A fitted model's guesses for materials that may not exist (not first-principles results):

## tetraindium triselenide (space group Cmmm)
ML-r2SCAN meta-GGA results
remark: without LO-TO splitting
highest optical phonon frequency at Γ: 171 cm⁻¹

## CsIn(CO₃)₂ (space group R3̄)
ML-r2SCAN meta-GGA results
hole effective mass mh*: 6.8 m_e

## NaAgHfSe₃ (space group Cmcm)
ML-r2SCAN+rVV10 results
formation energy from the elements: -1.11 eV per atom

## EuBS₃O₁₂ (space group C2/c), Si_{B}, at the allowed chemical potentials that minimize its formation energy
ML-r2SCAN with HSE06 band edges results
remark: further charges may be stable
defect formation energy at mid-gap: 1.15 eV

## AgIn3P2Se2 (space group P-4m2), Se on P's site
ML-HSE06 hybrid DFT results
remark: further charges may be stable
(+/0) thermodynamic transition level above the valence band edge: 0.94 eV

## MgS0.75Te0.25/In0.25Al0.75As0.25Sb0.75 on InP(001)
ML-HSE06 + SOC results
remark: this method failed a lab check
barrier height for electrons going from MgS₀.₇₅Te₀.₂₅ to In₀.₂₅Al₀.₇₅As₀.₂₅Sb₀.₇₅: -0.01 eV

## Zr₃Mn₈Si (space group Ama2)
ML-r2SCAN meta-GGA results
formation energy from the elements: -0.19 eV per atom

## Ca₅B₄O₁₀F₂ (space group C2/c)
ML-r2SCAN meta-GGA results
CBM effective mass: 0.63 m_e

## Ba₆Fe₃Co₃Pt₂Se₁₄ (space group F4̄3m)
ML-r2SCAN meta-GGA results
bulk modulus K: 48.0 GPa

## barium tetraborate (space group Pmn2₁), (120) facet
ML-r2SCAN+rVV10 results
γ_surf: 1.04 J m⁻²

## Sn(101)–ML HfS₂ interface
ML-r2SCAN+rVV10 with HSE06 band edges results
remark: this method failed a lab check
n-type SBH: 0.28 eV

## AuCu/GaN(0001) contact
ML-r2SCAN meta-GGA results
γ_int: 1.37 J m⁻²

## ScAl₂Sn (space group I4/mmm), (105) facet
ML-DFT (PBEsol) results
electron work function: 3.98 eV

## Fe4Mo3O14 (space group I-42m)
ML-r2SCAN meta-GGA results
plasma frequency: 0.55 eV

## Nd3V2In3Ag2Te12 (space group Pnma)
ML-r2SCAN meta-GGA results
electronic contribution to the dielectric constant: 12.9

## RaLa₂O₄ (space group Fd3̄m), Mg_{La}
ML-r2SCAN with HSE06 band edges results
remark: further charges may be stable
(0/-) thermodynamic transition level above the valence band edge: 1.02 eV